Output of a DFT surrogate for known or invented materials (not calculations):

## F-43m ZnTe(111)A on Ima2 Sr2In2O5(100)
ML-r2SCAN+rVV10 results
minimum atom–atom distance between film and substrate: 1.85 Å

## P-3m1 TiS2(0001) on I-42m Ag2BaGeS4(110)
ML-r2SCAN+rVV10 results
minimum atom–atom distance between film and substrate: 2.68 Å